Machine-learned estimates follow: all values approximate what the named method would give, and none is a calculation or measurement. Some random noise has been added.

The predicted work of separation (relaxed separated slabs minus the joined interface, per unit area, with the impurity on its preferred side) for W-ended tungsten carbide-type WC(0001) covered first with 2.3e14 atoms/cm² of Cr and then with La(111) (remark: not checked against measurements), using ML-predicted r2SCAN, is about 3.1 J/m².
ML-predicted r2SCAN+rVV10 | Ir(111) in contact with Sr-ended orthorhombic perovskite-type SrHfO3(010) across an interface containing 4.0e14 atoms/cm² of F (remark: this method failed a lab check: a work of adhesion's change between two substrates) | relaxed work of separation (cost per unit area of detaching the film, with the impurity on the more favourable face) | 0.99 J/m2
The ML-predicted r2SCAN+rVV10 data give the work of separation for Pt(111) on spinel-type MgGa2O4(001) with 2/3 ML of F trapped beneath the film (remark: this method failed a lab check: a work of adhesion's change between two substrates) as about 1.0 J/m².
The ML-predicted r2SCAN prediction for the relaxed work of separation (impurity left on the energetically preferred surface) of the Ag(111)/rutile-type RuO2(110) interface with 3.4e14 H atoms per square centimetre (remark: not checked against measurements) is about 1.1 J/m2.
Property: work of separation after relaxation; system: a layer of Bi(0001) on a substrate of MgO(001) (rock salt structure) with S at a dose of 1.3e15 cm^-2 sandwiched between them (remark: not checked against measurements); ML-predicted r2SCAN value: about 0.1 J/m².
The ML-predicted r2SCAN+rVV10 result for the work of separation (relaxed separated slabs minus the joined interface, per unit area, with the impurity on its preferred side) of a film of Au(111) on BaO(001) (rock salt structure) with 1/3 ML of C at the interface (remark: this method failed a lab check: a work of adhesion's change between two substrates) is about 0.87 J/m².
Our ML-predicted r2SCAN+rVV10 estimate of the relaxed separation work for the Tl(0001)/Ti-ended Ti2AlN(0001) (211 MAX structure) interface with 8.1 O atoms per square nanometre (remark: this method has passed no lab check, and failed one on pairs that react) is about 0.8 J/m².
For Na(110) on Ti-ended Mn5Si3-type Ti5Si3(10-11) with F at an areal density of 4.9 nm^-2 trapped beneath the film (remark: not checked against measurements), the relaxed work of separation (cost per unit area of detaching the film, with the impurity on the more favourable face) at the ML-predicted r2SCAN level of theory is 0.85 J/m2.
What does ML-predicted r2SCAN give for the relaxed work of separation (cost per unit area of detaching the film, with the impurity on the more favourable face) of Bi(0001) on Al-ended V2AlC(0001) (211 MAX structure) with 12.2 C atoms per square nanometre trapped beneath the film (remark: not checked against measurements)? 0.1 J/m².
According to ML-predicted r2SCAN+rVV10, the relaxed work of adhesion for Al3Sc(111) on anti-CdI2-type Ta2C(01-11) with 9.8e14 O atoms per square centimetre where the two meet (remark: this method has passed no lab check, and failed one on pairs that react) equals 1.6 J/m².
Note on Hf-ended SrHfO3(101) (orthorhombic perovskite structure) coated with In(101), with 8.3 atoms of S per square nanometre at the boundary (remark: this method failed a lab check: a work of adhesion's change between two substrates): interfacial work of separation with ML-predicted r2SCAN+rVV10 is 1.0 J/m².
Within ML-predicted r2SCAN, the relaxed film-substrate work of separation for the Cu(111)-on-HfSiO4(101) (zircon structure) interface carrying Cl at an areal density of 8.0 nm^-2 (remark: not checked against measurements) comes to about 0.2 J/m2.
Checked the ML-predicted r2SCAN work of separation after relaxation for Tl(0001) in contact with ζ-Fe2N-type Mo2C(110) across an interface containing 4.2 atoms of Cl per square nanometre (remark: not checked against measurements) and got 0.50 J/m².
Checked the ML-predicted r2SCAN relaxed work of separation (cost per unit area of detaching the film, with the impurity on the more favourable face) for an overlayer of NiAl(110) on Mo2C(111) (ζ-Fe2N structure) with 6.1e14 atoms/cm² of C at the buried interface (remark: not checked against measurements) and got 2.2 J/m².
Estimated relaxed separation energy per unit area for the Cd(0001)/matlockite-type LaOBr(001) interface after the addition of B at 0.50 monolayer coverage (remark: this method failed a lab check: a work of adhesion's change between two substrates) (ML-predicted r2SCAN+rVV10): 0.3 J/m².
Within the ML-predicted r2SCAN+rVV10 approximation, the relaxed adhesion energy (work per area to split the interface, minimized over which surface keeps the impurity) for CuPd(110) deposited over 12.3 atoms of C per square nanometre on rhombohedral perovskite-type LaAlO3(10-14) (remark: this method failed a lab check: a work of adhesion's change between two substrates) takes the value 0.7 J/m2.
